These calculated values have been blurred a little, so none is exact

approximate HSE06 gives O substituting for N directly beside the S-on-N substitution in 2H-AlN a complex binding energy, O_N(-1) + S_N(+1) → O_N–S_N(0) of 1.24 eV. approximate HSE06 gives the nearest-neighbour configuration of the Mg-on-Sc substitution and the Si-on-Sc substitution in bixbyite Sc2O3 a binding energy (positive if they attract) (Fermi level at mid-gap) of 0.46 eV. approximate HSE06 gives the +1 state of Co atom at an interstitial site in SiGe, ordered as zinc blende (the real alloy is random) (unpaired electrons: 2) an activation energy for migration (in all three dimensions) of 0.43 eV. approximate HSE06 predicts that the Zr-on-Hf substitution and F on the O sublattice on neighbouring sites in monoclinic HfO2 has a transition level below conduction band (+1/0) of 0.26 eV. approximate HSE06 gives Zr occupying one Al site in the first coordination shell of one Hf atom in place of a host Al atom in sapphire (Al2O3) a binding energy (positive if they attract) (Hf_Al(-1) + Zr_Al(-1) → Hf_Al–Zr_Al(-2)) of 2.39 eV. approximate HSE06 gives Al on Si's site next to interstitial O in silicon a +1/-1 level, VBM-referenced of 0.81 eV. approximate HSE06 predicts that Sc occupying one Zr site immediately neighbouring F on the O sublattice in m-ZrO2 has a binding energy (positive if they attract) (F_O(+1) + Sc_Zr(0) → F_O–Sc_Zr(+1)) of 0.13 eV. approximate hybrid DFT (HSE06) predicts that a scandium atom occupying a silicon lattice site complexed with a vanadium atom occupying a silicon lattice site in 4H-SiC (space group P6_3mc, #186) has a binding energy of the complex for Sc_Si[-] + vanadium_Si[0] → (Sc_Si–vanadium_Si)[-] (positive = bound) of -0.31 eV.